# A fitted model's guesses for real and hypothetical materials (not simulated directly)

a-Sr<sub>0.6</sub>Si<sub>0.4</sub>O<sub>1.4</sub> in contact with 4H-SiC by ML-r2SCAN with hybrid band edges (remark: a learned potential made the glass; this method failed a lab check) → electron barrier 0.97 eV
amorphous Hf67Nb33 oxynitride with 47% N by ML-r2SCAN (remark: a learned potential made the glass) → static dielectric constant 27.0
MnVS<sub>4</sub> (C2/m, No. 12) by ML-r2SCAN+rVV10 → predicted band gap 0.00 eV
Ca<sub>2</sub>CeO<sub>4</sub> (C2/c, No. 15) by ML-r2SCAN → static permittivity 17.9